Machine-learning estimates, not calculations

monoclinic HfO$_{2}$ [No. 14], nickel interstitial neighboring an iron interstitial
functional: ML-HSE06
E$_{b}$ for Fermi level in the middle of the gap (energy cost of separating the pair): 0.07 eV